compound & functional & result \\
\hline
cubic AgCl (100)/mullite-type Bi$_2$Al$_4$O$_9$ (010) interface & ML-r2SCAN+rVV10 with HSE06 band edges & ΔE$_v$ (AgCl relative to Bi$_2$Al$_4$O$_9$) 1.17 eV \\
tetragonal SnO$_2$ (101)/rhombohedral CuAlO$_2$ (01-12) interface & ML-r2SCAN+rVV10 with HSE06 band edges & ΔE$_v$ (SnO$_2$ relative to CuAlO$_2$) -1.93 eV \\
trigonal MgO$_2$H$_2$ (0001)/NaCl-type NaH (100) interface & ML-r2SCAN+rVV10 with HSE06 band edges & ΔE$_v$ (MgO$_2$H$_2$ relative to NaH) -1.62 eV \\
Cmce P(010) on I4/mmm K2MgH4(001), fit 2 & ML-r2SCAN+rVV10 with HSE06 band edges & ΔE$_v$ (P relative to K$_2$MgH$_4$) 0.50 eV \\
orthorhombic BaMgF$_4$ (010)/cubic Cu$_3$NbS$_4$ (110) interface, fit 2 & ML-r2SCAN+rVV10 with HSE06 band edges & ΔE$_v$ (BaMgF$_4$ relative to Cu$_3$NbS$_4$) -4.88 eV \\
monoclinic LaNbO$_4$ (22-1)/layered hexagonal MgMoN$_2$ (0001) interface & ML-r2SCAN+rVV10 with HSE06 band edges & ΔE$_v$ (LaNbO$_4$ relative to MgMoN$_2$) -4.83 eV \\
B3 BeTe (111)B/orthorhombic K$_2$SO$_4$ (001) interface & ML-r2SCAN+rVV10 with HSE06 band edges & ΔE$_v$ (BeTe relative to K$_2$SO$_4$) 3.76 eV \\
rhombohedral Bi$_2$Te$_2$S (0001)/trigonal SrMg$_2$Bi$_2$ (0001) interface & ML-r2SCAN+rVV10 with HSE06 band edges & ΔE$_v$ (Bi$_2$Te$_2$S relative to SrMg$_2$Bi$_2$) -1.54 eV \\